Calculated results with some random noise added

1. BAs, He interstitial in the 0 charge state, zinc-blende: approximate HSE06 rate-limiting migration barrier (in all three dimensions) 1.29 eV
2. 3C-SiC, substitutional N on the Si sublattice diffusing with a Si vacancy in charge state +1, unpaired electrons: 2: approximate r2SCAN (remark: In r2SCAN a form with the empty site further from the guest, or the host further rearranged, lies up to 0.4 eV below the lowest compact form; In r2SCAN the search met a form with two or more host atoms on other elements' sites, 6.0 eV under the path's top; The r2SCAN search in 128 sites also met a path whose top is at only about 4.5 eV) kinetic barrier to long-range diffusion (in all three dimensions) 5.69 eV
3. monoclinic ZrO2 (P21/c), C on O's site next to Hf on Zr's site: approximate HSE06 charge-neutral pair binding energy -0.03 eV
4. alpha-Al2O3 (R-3c), F at an O site beside C on the O site: approximate HSE06 energy lowering upon pairing, C_O(+1) + F_O(+1) → C_O–F_O(+2) 0.06 eV
5. garnet Y3Al5O12, interstitial P atom carrying total charge +5: approximate r2SCAN energy barrier for diffusion (excluding formation) (in all three dimensions) 3.23 eV
6. monoclinic HfO2, nearest-neighbor pair of lutetium in place of one hafnium atom and substitutional calcium on the hafnium sublattice: approximate HSE06 (remark: the host may rearrange around Ca_Hf–Lu_Hf(+2); the host may rearrange around Ca_Hf–Lu_Hf(+1)) transition level above valence band (+2/+1) 0.33 eV
7. wurtzite GaN, B_Ga-In_Ga complex: approximate HSE06 neutral-state association energy 0.16 eV
8. ZnTe (F-43m), interstitial Ca diffusion, zinc-blende, charge +2: approximate HSE06 migration enthalpy (in all three dimensions) 1.59 eV
9. β-Ga2O3, C_O substitutional defect with the Li_i defect as its nearest neighbour: approximate HSE06 (remark: the host may rearrange around C_O–Li_i(+3); the host may rearrange around C_O–Li_i(+4)) thermodynamic charge transition level (+4/+3) from the valence band 2.11 eV
10. wurtzite AlN, one Mg atom in place of a host Al atom and O substituting for N side by side: approximate HSE06 binding energy (Fermi level at the valence band's top) 0.71 eV